Surrogate-model predictions for possibly hypothetical materials (not calculations):

[ML-HSE06 hybrid DFT] Ba2InNpS6 (P2_1/c, no. 14), (11-1) surface plane, from the bulk band edges: VBM depth below vacuum = 5.93 eV
[ML-r2SCAN+D3] amorphous Ga0.11Si0.17As0.21Te0.45Se0.06 (remark: a learned potential made the glass): energy of formation per atom = -0.05 eV atom⁻¹
[ML-r2SCAN+rVV10] amorphous Zr0.54La0.28Ag0.18 (remark: a learned potential made the glass): mass density = 6.83 g/cc
[ML-r2SCAN meta-GGA] MgHg2Se3 (Cmc2_1, no. 36), (100) surface plane: VBM depth below vacuum = 6.03 eV